| Formula | Symmetry | Theory | Energy of formation including the spin-orbit interaction [eV/atom] |
|---|---|---|---|
| Cs₂PuI₄Cl₂ | C2/m | ML-r2SCAN+rVV10 | -1.75 |
| Ge₄RuAu | P3₁12 | ML-DFT (r2SCAN) | 0.01 |
| Y5Pd2Ge | I4/mcm | ML-DFT (r2SCAN) | -0.76 |
| Sr₃Ga₃Sn₂O₁₂ | Ia3̄d | ML-DFT (r2SCAN) | -2.33 |
| YHf₁₈Mg₂Sn₃ | Pm | ML-DFT (r2SCAN) | -0.09 |
| BaSr₅Mg₄ | C2/m | ML-DFT (r2SCAN) | -0.01 |
| BaP3Mg | P-1 | ML-r2SCAN+rVV10 | -0.80 |
| GaAs₂ | P4₃2₁2 | ML-r2SCAN+rVV10 | -0.20 |
| Pd₄In₇Si | P1̄ | ML-DFT (r2SCAN) | -0.36 |
| GeSeS₃ | C2 | ML-DFT (r2SCAN) | -0.20 |
| K3US4 | Cmmm | ML-r2SCAN+rVV10 | -1.61 |
| Y₁₆VPt₆Se₁₁S₂ | P6/mmm | ML-DFT (r2SCAN) | -1.83 |
| Ag₂Au₉In | P4/mmm | ML-DFT (r2SCAN) | -0.06 |
| Cr2CoRh | Pmmm | ML-DFT (r2SCAN) | 0.02 |
| LaZn3Ge | I4mm | ML-DFT (r2SCAN) | -0.52 |
| Hf5Tl4C6Cl6 | P-1 | ML-r2SCAN+rVV10 | -1.11 |